Learned estimates of DFT results for possibly hypothetical materials (not simulated directly):

We ran ML-DFT-r2SCAN on AlHf2TaN4 (P63mc) and found that its electron-phonon resistivity at 300 K is 44.2 micro-ohm cm. We ran ML-DFT-r2SCAN on the ScSnTe₂(01-12) surface (R-3m) and found that its work function φ is 4.42 eV. We ran ML-r2SCAN+rVV10 with HSE06 band edges on a KTaO₃(100)/Al₄CO₄(010) stack and found that its valence band step from Al₄CO₄ to KTaO₃ is -0.06 eV. We ran ML-DFT-r2SCAN on K₅Hg₃F₁₂ (P-62m) and found that its plasma frequency is 0.53 eV. We ran ML-r2SCAN+rVV10 on Na₂MgSc₂Te₅ (C2/m) and found that its K0 is 38.9 GPa. When LaNa2BiO2S2 (P4mm) is calculated with ML-DFT-r2SCAN, the static dielectric constant ε0 is 45.3. When amorphous Zr76Ni24 oxide is calculated with ML-r2SCAN+rVV10 (remark: a learned potential made the glass), the Young's modulus is 136 GPa. We ran ML-r2SCAN+rVV10 with HSE06 band edges on the V₂AlC(0001)/cubic C(111) interface (remark: this method failed a lab check) and found that its n-type Schottky barrier height is 4.30 eV. We ran ML-DFT-r2SCAN on WIrP (Pnma) and found that its K0 is 299 GPa. We ran ML-r2SCAN with HSE06 band edges on the N-terminated diamond(001)–AuCu interface (remark: this method failed a lab check) and found that its n-type Schottky barrier height is 3.27 eV. We ran ML-DFT-r2SCAN on NbZrN6 (P4/mmm) and found that its plasma frequency is 3.55 eV. We ran ML-HSE06 + spin-orbit coupling on Si0.03125Ge0.96875/Si0.34375Ge0.625Sn0.03125 on GaAs(001) (remark: this method failed a lab check) and found that its valence band step from Si₀.₃₄₃₇₅Ge₀.₆₂₅Sn₀.₀₃₁₂₅ to Si₀.₀₃₁₂₅Ge₀.₉₆₈₇₅ is 0.20 eV.